# Neural-network predictions for materials that may not exist (not first-principles results)

Q: What does ML-HSE06 + SOC give for a GaSb/AlGaSb (Al fraction 0.0625) heterostructure, pseudomorphic on AlSb(001) (remark: this method failed a lab check)?
A: The hole barrier from GaSb into Al0.0625Ga0.9375Sb is 0.04 eV.

Task: estimate the ML-HSE06 + SOC result for an Al0.75Ga0.25As0.1875P0.8125/GaAsSb (Sb fraction 0.6875) heterostructure, pseudomorphic on GaAs(001) (remark: this method failed a lab check).
Answer: hole barrier from Al0.75Ga0.25As0.1875P0.8125 into GaAs0.3125Sb0.6875 -1.54 eV

Q: What does ML-HSE06 + SOC give for an In0.3125Al0.375Ga0.3125As0.25Sb0.75/In0.25Al0.75As0.1875Sb0.8125 heterostructure, pseudomorphic on In0.375Al0.625Sb(001) (remark: this method failed a lab check)?
A: The hole barrier from In0.3125Al0.375Ga0.3125As0.25Sb0.75 into In0.25Al0.75As0.1875Sb0.8125 is 0.16 eV.

Task: estimate the ML-HSE06 + SOC result for GaAs0.6875Sb0.3125/In0.625Al0.375As0.8125P0.1875 on ZnSe(001) (remark: this method failed a lab check).
Answer: hole barrier from GaAs0.6875Sb0.3125 into In0.625Al0.375As0.8125P0.1875 0.55 eV

Task: estimate the ML-HSE06 + SOC result for an In0.25Al0.125Ga0.625N/InAlN (In fraction 0.1875) heterostructure, pseudomorphic on GaN(0001) (remark: this method failed a lab check).
Answer: hole barrier from In0.25Al0.125Ga0.625N into In0.1875Al0.8125N 0.47 eV

Q: What does ML-HSE06 + SOC give for In0.5Al0.1875Ga0.3125P/In0.5Ga0.5As0.3125P0.6875 on InP(001) (remark: this method failed a lab check)?
A: The hole barrier from In0.5Al0.1875Ga0.3125P into In0.5Ga0.5As0.3125P0.6875 is -0.20 eV.

Q: What does ML-HSE06 + SOC give for InAs/In0.125Al0.875As0.3125Sb0.6875 on GaSb(001) (remark: this method failed a lab check)?
A: The hole barrier from InAs into In0.125Al0.875As0.3125Sb0.6875 is -0.12 eV.

Q: What does ML-HSE06 + SOC give for a ZnCdSe (Zn fraction 0.4375)/InGaAs (In fraction 0.625) heterostructure, pseudomorphic on InP(001) (remark: this method failed a lab check)?
A: The hole barrier from Zn0.4375Cd0.5625Se into In0.625Ga0.375As is -0.84 eV.

Q: What does ML-HSE06 + SOC give for Zn0.3125Cd0.6875Se/In0.1875Al0.8125Sb on InP0.5625Sb0.4375(110) (remark: this method failed a lab check)?
A: The hole barrier from Zn0.3125Cd0.6875Se into In0.1875Al0.8125Sb is -1.18 eV.

Task: estimate the ML-HSE06 + SOC result for an InGaP (In fraction 0.6875)/InAlP (In fraction 0.5) heterostructure, pseudomorphic on GaAs(001) (remark: this method failed a lab check).
Answer: hole barrier from In0.6875Ga0.3125P into In0.5Al0.5P 0.35 eV

Q: What does ML-HSE06 + SOC give for a GaSb/AlGaSb (Al fraction 0.375) heterostructure, pseudomorphic on InAs(001) (remark: this method failed a lab check)?
A: The hole barrier from GaSb into Al0.375Ga0.625Sb is 0.16 eV.

Task: estimate the ML-HSE06 + SOC result for an In0.8125Ga0.1875As0.5625P0.4375/In0.125Al0.875As0.625Sb0.375 heterostructure, pseudomorphic on InP(001) (remark: this method failed a lab check).
Answer: hole barrier from In0.8125Ga0.1875As0.5625P0.4375 into In0.125Al0.875As0.625Sb0.375 -0.13 eV

Q: What does ML-HSE06 + SOC give for In0.125Ga0.875As/In0.5Al0.5P on In0.25Ga0.75As(001) (remark: this method failed a lab check)?
A: The hole barrier from In0.125Ga0.875As into In0.5Al0.5P is 0.71 eV.

Task: estimate the ML-HSE06 + SOC result for an InAsP (P fraction 0.9375)/Al0.0625Ga0.9375As0.75Sb0.25 heterostructure, pseudomorphic on GaAs0.25Sb0.75(001) (remark: this method failed a lab check).
Answer: hole barrier from InAs0.0625P0.9375 into Al0.0625Ga0.9375As0.75Sb0.25 -0.65 eV

Task: estimate the ML-HSE06 + SOC result for a SiGe (Ge fraction 0.03125)/Ge heterostructure, pseudomorphic on Ge(110) (remark: this method failed a lab check).
Answer: hole barrier from Si0.96875Ge0.03125 into Ge -0.55 eV

Task: estimate the ML-HSE06 + SOC result for an In0.5Ga0.5As0.75Sb0.25/InP heterostructure, pseudomorphic on GaAs0.5Sb0.5(001) (remark: this method failed a lab check).
Answer: hole barrier from In0.5Ga0.5As0.75Sb0.25 into InP 0.76 eV